A fitted model's guesses for real and hypothetical materials (not calculations)

[ML-r2SCAN] rhombohedral Sc4NiAu2Cu (R-3m): electrical resistivity times electron MFP = 10 ×10⁻¹⁶ Ω m²
[ML-r2SCAN] Y2ScGaN (P4/mmm): electrical resistivity times electron MFP = 22 ×10⁻¹⁶ Ω m²
[ML-r2SCAN] orthorhombic Pt5Pd2Ga (Pbam): electrical resistivity times electron MFP = 11 ×10⁻¹⁶ Ω m²
[ML-r2SCAN] hexagonal Sc6PtSi2 (P-62m): electrical resistivity times electron MFP = 27 ×10⁻¹⁶ Ω m²
[ML-r2SCAN] hexagonal Zr6PdBi2 (P-62m): electrical resistivity times electron MFP = 20 ×10⁻¹⁶ Ω m²
[ML-r2SCAN] orthorhombic Al6Ag5Ga (Immm): electrical resistivity times electron MFP = 11 ×10⁻¹⁶ Ω m²
[ML-r2SCAN] orthorhombic V12WP3 (Pmmm): electrical resistivity times electron MFP = 20 ×10⁻¹⁶ Ω m²
[ML-r2SCAN] tetragonal Hf2ScPd3 (P4/mmm): electrical resistivity times electron MFP = 9 ×10⁻¹⁶ Ω m²
[ML-r2SCAN] Mg2Ti4Ni9Pt9 (P1): electrical resistivity times electron MFP = 24 ×10⁻¹⁶ Ω m²
[ML-r2SCAN] Zr6AuAl (P4/mmm): electrical resistivity times electron MFP = 16 ×10⁻¹⁶ Ω m²
[ML-r2SCAN+rVV10] trigonal CsK3Yb3ErS8 (P3m1): electrical resistivity times electron MFP = 275 ×10⁻¹⁶ Ω m²
[ML-r2SCAN+U] monoclinic Sr2CoS4 (Cm): electrical resistivity times electron MFP = 124 ×10⁻¹⁶ Ω m²
[ML-r2SCAN] tetragonal Pd5Cd2As (I4/mmm): electrical resistivity times electron MFP = 15 ×10⁻¹⁶ Ω m²
[ML-r2SCAN] tetragonal MnRh6Ga (P4/mmm): electrical resistivity times electron MFP = 10 ×10⁻¹⁶ Ω m²
[ML-r2SCAN] trigonal Hf3Ni2Pd3 (P-3m1): electrical resistivity times electron MFP = 16 ×10⁻¹⁶ Ω m²
[ML-r2SCAN] orthorhombic WMnAlPt (Pmmm): electrical resistivity times electron MFP = 15 ×10⁻¹⁶ Ω m²
[ML-r2SCAN] monoclinic CrFe5Ir3Rh3 (Cm): electrical resistivity times electron MFP = 16 ×10⁻¹⁶ Ω m²
[ML-r2SCAN] orthorhombic Ag3In (Pmmn): electrical resistivity times electron MFP = 10 ×10⁻¹⁶ Ω m²
[ML-r2SCAN] hexagonal Sr6IrGa2 (P-62m): electrical resistivity times electron MFP = 44 ×10⁻¹⁶ Ω m²
[ML-r2SCAN] TbMo2Al4 (I4/mmm): electrical resistivity times electron MFP = 17 ×10⁻¹⁶ Ω m²
[ML-r2SCAN] Ca7Tb7ZnAg4Pt42 (Immm): electrical resistivity times electron MFP = 19 ×10⁻¹⁶ Ω m²
[ML-r2SCAN] hexagonal Ti6Ga2In (P-62m): electrical resistivity times electron MFP = 25 ×10⁻¹⁶ Ω m²
[ML-r2SCAN] rhombohedral La2Ta3Co (R-3m): electrical resistivity times electron MFP = 14 ×10⁻¹⁶ Ω m²
[ML-r2SCAN] tetragonal LaNiRhSbP (P4/nmm): electrical resistivity times electron MFP = 29 ×10⁻¹⁶ Ω m²